Estimates, from a fitted model

# ML-estimated bulk modulus K [GPa]; ML-estimated Young modulus [gigapascals]; ML-estimated thermal conductivity λ [W/(m K)]
Sn0.7Al0.3O2, 219, 289, 32.3
BaPH3O5, 42.3, 51, 1.32
Lu4Ti2Cr4SnC7, 163, 238, 9.6
B12Ti, 229, 460, 48.1
Ni0.99Nb0.01O, 189, 230, 23.5
Eu2CuP2, 65, 97, 2.26
ZrTi0.94Ge0.06O4, 177, 211, 3.32
ZnRuP, 148, 195, 12.5
FeMg3O6, 123, 165, 5.6
Na2Pd, 28.3, 29.5, 89
Ca2PtF8, 45.1, 56, 1.62
Be3B2C6S18, 16.8, 24.0, 2.65
YbGa10Co2 (space group Cmcm), 93, 126, 21.4
LaVSe4, 49.1, 47.8, 1.09
NaCr4InO8, 179, 176, 5.2
Mn0.7Fe0.3As, 51, 110, 5.3
Co0.5Pt0.5Rh, 244, 265, 77
Rh3.012Au0.0136Ag0.0544Sn0.92, 214, 218, 19.8
Rb2GeBr6, 13.5, 16.7, 0.58
IrI3, 22.8, 34.0, 2.01
MnSiSe3, 37.0, 48.4, 3.15
Ge(SO3)2, 20.5, 44.8, 4.76
EuFe3Si2, 113, 185, 6.1
Au0.98Fe0.02, 174, 75, 167